# ML estimates for materials that may not exist (not simulated directly)

ML-r²SCAN+rVV10 predicts that IrLa$_{10}$Se$_6$S$_5$ in Fm-3m has a bulk elastic modulus of 73 GPa.

ML-r²SCAN+U gives BaSrYMnO5 in R32 a bulk elastic modulus of 115 GPa.

ML-r²SCAN+rVV10 predicts that Hf$_3$Sc$_6$CsBr$_{12}$ in P-62m has a bulk elastic modulus of 27.4 GPa.

ML-r²SCAN+U predicts that NbMnLaCaO$_6$ in P2$_1$ has a bulk elastic modulus of 148 GPa.

ML-r2SCAN predicts that Al$_4$W$_{29}$TaBaGe$_2$B$_{32}$ in Cm has a bulk elastic modulus of 241 GPa.

ML-r2SCAN predicts that Co$_6$GeW$_2$ in Immm has a bulk elastic modulus of 243 GPa.

ML-r2SCAN predicts that Tm$_3$LaSi$_2$ in P6/mmm has a bulk elastic modulus of 66 GPa.

ML-r²SCAN+rVV10 gives Ta$_5$Se$_2$ in I4/mmm a bulk elastic modulus of 92 GPa.

ML-r²SCAN+U+rVV10 gives WMnYScO$_6$ in P2$_1$ a bulk elastic modulus of 180 GPa.

ML-r2SCAN predicts that Sr2MnZrS5 in P21 has a bulk elastic modulus of 46.9 GPa.

ML-r2SCAN gives Mo3VB3 in Cmcm a bulk elastic modulus of 310 GPa.

ML-r2SCAN gives Nb$_{14}$ZnLi$_{12}$O$_{42}$ in P1 a bulk elastic modulus of 120 GPa.

ML-r2SCAN gives AgPtB in P2/m a bulk elastic modulus of 164 GPa.

ML-r²SCAN+rVV10 gives Pt$_{15}$Mn$_7$Ca$_2$ in Amm2 a bulk elastic modulus of 172 GPa.

ML-r2SCAN predicts that SrBaTeP$_2$O$_{11}$ in Pm has a bulk elastic modulus of 65 GPa.

ML-r²SCAN+U predicts that CaScMo2O8 in I-4 has a bulk elastic modulus of 120 GPa.